# Surrogate-model predictions for known or invented materials

At the ML-r²SCAN+rVV10 and r²SCAN level, SrLaAgS3 (Ccc2) shows a Froehlich coupling parameter of the electron polaron of 2.06.
According to ML-r²SCAN+rVV10 and r²SCAN, SrLaAgSe3 (Cmcm, orthorhombic) has a Froehlich coupling parameter of the electron polaron of 2.03.
At the ML-DFT (r2SCAN) level, Ba2MgAsP (Cmc2_1, orthorhombic) shows a Froehlich coupling parameter of the electron polaron of 1.06.
According to ML-DFT (r2SCAN), BiInSeO6 (P-31c, trigonal) has a Froehlich coupling parameter of the electron polaron of 1.94.
According to ML-r²SCAN+rVV10 and r²SCAN, KRbSnAs2 (Cmmm, orthorhombic) has a Froehlich coupling parameter of the electron polaron of 0.81.
At the ML-DFT (r2SCAN) level, NaMgWN3 (Pca2_1, orthorhombic) shows a Froehlich coupling parameter of the electron polaron of 2.02.
At the ML-DFT (r2SCAN) level, Ba2YTaO6 (I-43m, cubic) shows a Froehlich coupling parameter of the electron polaron of 2.74.
According to ML-DFT (r2SCAN), La2ZnO4 (Cmce, orthorhombic) has a Froehlich coupling parameter of the electron polaron of 2.80.